Machine-learning estimates, not calculations

Li on Hf's site next to interstitial Cu in monoclinic HfO2 in P21/c was studied in surrogate HSE06, where its stabilization energy of the pair in Li_Hf(-1) + Cu_i(+2) → Li_Hf–Cu_i(+1) equals 1.82 eV.

Within surrogate HSE06, the W-on-Sr substitution directly beside the Sr monovacancy in tetragonal SrTiO3 is found to have a E_B (neutral) of 5.31 eV.

The Mo_In-Si_In pair in c-In2O3 was studied in surrogate HSE06, where its neutral binding energy equals -0.07 eV.

Within ML-estimated HSE06, a complex of substitutional W on the Mo site and Sr occupying one Mo site at nearest-neighbour separation in 2H-MoS2 in P63/mmc is found to have a defect-pair binding energy for Sr_Mo(-1) + W_Mo(0) → Sr_Mo–W_Mo(-1) of 0.11 eV.

Within ML-HSE06, the Ga-on-B substitution next to a single Si atom replacing B in zinc-blende BAs is found to have a pair binding energy (Ga_B(0) + Si_B(+1) → Ga_B–Si_B(+1)) of -0.04 eV.

Within ML-estimated HSE06, the 1NN complex of Sr substituting for Zr with one C atom in place of a host Zr atom in monoclinic ZrO2 is found to have a binding energy (positive if they attract) (C_Zr(-4) + Sr_Zr(-2) → C_Zr–Sr_Zr(-6)) of -0.75 eV.

Interstitial Na next to interstitial vanadium (V, which isn't a vacancy) in zinc-blende InP in F-43m was studied in ML-estimated HSE06, where its binding energy (positive if they attract) (Na_i(+1) + vanadium_i(+3) → Na_i–vanadium_i(+4)) equals -0.79 eV.

Within ML-HSE06, the nearest-neighbour pair of Mo on the Ga sublattice and substitutional Nb on the Ga site in beta-Ga2O3 is found to have a binding energy (positive if they attract) (Fermi level at the conduction band's bottom) of 0.15 eV.

The K_i-O_i pair in cubic BN was studied in surrogate HSE06, where its binding energy of the neutral pair equals 2.44 eV.

Interstitial Fe next to interstitial Ni in ZB GaAs was studied in ML-estimated HSE06, where its association energy for Fe_i(0) + Ni_i(0) → Fe_i–Ni_i(0) equals 0.24 eV.

N on O's site next to S on O's site in alpha-Al2O3 in R-3c was studied in ML-HSE06, where its complex binding energy for total charge +4 equals 1.02 eV.

Within ML-predicted HSE06, the nearest-neighbour pair of the Si_i defect and the Ag_Si substitutional defect in silicon is found to have an energy gain upon Ag_Si(0) + Si_i(0) → Ag_Si–Si_i(0) of 3.09 eV.

The S_Ge substitutional defect paired with Ge at an interstitial site at nearest-neighbour distance in Ge-I was studied in ML-predicted HSE06, where its equilibrium binding energy at mid-gap equals 1.9 eV.

The Be_i defect adjacent to Mg occupying one Si site in orthorhombic Si2N2O was studied in surrogate HSE06, where its binding energy of the neutral pair equals 8.07 eV.

Within ML-estimated HSE06, a complex of substitutional Sn on the La site and one As atom in place of a host O atom at nearest-neighbour separation in hexagonal La2O3 is found to have a neutral-state association energy of 3.07 eV.

Within estimated HSE06, Se on the S sublattice adjacent to Fe at a site normally held by W in bulk 2H-WS2 is found to have a neutral binding energy of 0.01 eV.